## La2AlTaO7 (Imma), at 300 K
ML-DFT-r2SCAN results
upper cut-off frequency enclosing 50% of the integrated spectral thermal conductivity κ(ω): 71.5 cm-1

## HgInAlSe$_{4}$ (No. 82), at 300 kelvin
ML-r²SCAN+rVV10 results
upper cut-off frequency enclosing 50% of the integrated spectral thermal conductivity κ(ω): 21.8 cm-1

## Li$_{2}$MgMnTl$_{2}$S$_{7}$ (No. 63), at 300 kelvin
ML-DFT-r2SCAN results
upper cut-off frequency enclosing 50% of the integrated spectral thermal conductivity κ(ω): 37.5 cm-1

## germanium(IV) fluoride (GeF$_{4}$) (No. 88), at 300 kelvin
ML-r²SCAN+U results
upper cut-off frequency enclosing 50% of the integrated spectral thermal conductivity κ(ω): 49.9 cm-1